ML-HSE predicts that SrLiPdF6 (space group P42nm) has an estimated bandgap of 2.89 eV.

ML-GW (G0W0 from r2SCAN) gives BaGe(PO4)2 (space group C2/m) an estimated bandgap of 8.10 eV.

ML-HSE predicts that Ni3IrO5 (space group Pmmm) has an estimated bandgap of 0.25 eV.

ML-HSE predicts that Sr10YS9O30 (space group Pc) has an estimated bandgap of 1.60 eV.

ML-HSE gives GdTi2O4 (space group Pnma) an estimated bandgap of 1.18 eV.

ML-HSE predicts that CaCoNiAs2 (space group I-4m2) has an estimated bandgap of 0.00 eV.

ML-HSE gives ZrMn3Bi4O14 (space group Fd-3m) an estimated bandgap of 2.12 eV.

ML-HSE predicts that Bi6NTe10 (space group R-3m) has an estimated bandgap of 0.00 eV.

ML-HSE predicts that Ba8Sb5S (space group I-4) has an estimated bandgap of 0.00 eV.

ML-HSE gives Ga2AlSe2S2 (space group R-3m) an estimated bandgap of 2.52 eV.

ML-HSE gives Ca13Cd4O17 (space group Fddd) an estimated bandgap of 3.83 eV.

ML-HSE gives Cu3PSe2S2 (space group Pc) an estimated bandgap of 1.73 eV.

ML-evGW0 gives Ag2SeO3 (space group Cc) an estimated bandgap of 3.69 eV.

ML-GW (G0W0 from r2SCAN) gives CsSiAsTe (space group P63mc) an estimated bandgap of 2.27 eV.

ML-HSE predicts that Li4AlBO2N2 (space group Pmmn) has an estimated bandgap of 5.01 eV.

ML-HSE predicts that BeAl2Te4 (space group I-4) has an estimated bandgap of 2.32 eV.

ML-HSE predicts that CrIn2O6 (space group P42/mnm) has an estimated bandgap of 1.12 eV.

ML-HSE gives Y2MnF8 (space group C2/m) an estimated bandgap of 6.46 eV.

ML-HSE gives K2Ti(IO3)6 (space group R-3) an estimated bandgap of 4.04 eV.

ML-HSE predicts that Ba4Hf3Se10 (space group I4/mmm) has an estimated bandgap of 0.93 eV.

ML-HSE gives C14H20CoN8O8 (space group P-1) an estimated bandgap of 3.79 eV.

ML-HSEsol predicts that V2ZrGeO8 (space group I-42m) has an estimated bandgap of 2.78 eV.

ML-HSE06 with spin-orbit coupling gives ZnSeO3·H2O (space group P21/c) an estimated bandgap of 5.96 eV.

ML-HSE predicts that Cs3PaZn4In4O14 (space group P-3m1) has an estimated bandgap of 3.07 eV.

ML-HSE predicts that ordered LaSb0.125P0.875 (space group F-43m) has an estimated bandgap of 0.29 eV.

ML-HSE predicts that LuTaO4 (space group I41md) has an estimated bandgap of 4.99 eV.

ML-HSE gives CsLuTe2 (space group R-3m) an estimated bandgap of 1.92 eV.

ML-DD-r2SCANH with spin-orbit coupling gives Li6MgO4 (space group Cmcm) an estimated bandgap of 8.40 eV.

ML-HSE gives Sr2PaWO6 (space group Fm-3m) an estimated bandgap of 1.45 eV.

ML-HSE predicts that CsZr2N3 (space group P-3m1) has an estimated bandgap of 2.08 eV.

ML-HSE gives Ag2HgSiSe4 (space group Pc) an estimated bandgap of 1.39 eV.

ML-HSE predicts that MgCdAlGe2N5 (space group P21) has an estimated bandgap of 3.33 eV.